Estimates, from a fitted model

# ML-estimated mean atomic volume [Å³ per atom]; ML-estimated Young's modulus [GPa]; ML-estimated highest optical mode frequency [THz]
Na<sub>4</sub>SO<sub>5</sub> [No. 2] | 12.6 61 32
H5ClSO | 12.6 14.3 95
TlCu<sub>1.4</sub>Fe<sub>0.6</sub>Se<sub>2</sub> | 22 42.0 7.0
TlBr<sub>2</sub>I<sub>2</sub>O | 33 18.3 17
V<sub>4</sub>Cd<sub>7</sub>H<sub>2</sub>Se<sub>2</sub>O<sub>22</sub> | 13.1 73 42
C7H5KO5Se | 11.7 18.1 94
SrMg<sub>2</sub>Ga<sub>2</sub>N<sub>4</sub> | 12.8 189 22
CuCBrO | 19.6 21.3 50
NaLaSnTe<sub>4</sub> | 35 26.1 6.0
KGa(SO<sub>4</sub>)<sub>2</sub> | 13.0 61 37
Ho3Pb3Ru2 [Cmcm] | 23 96 5.9
DySi2Ir [Immm] | 17.2 181 12
Sr2Eu2ZnIrO8 | 13.5 140 20
BiGeSe<sub>3</sub> | 27 42.9 9.2
ZnSr<sub>3</sub>TiN<sub>4</sub> | 16.4 117 22
GaInN | 16.0 132 17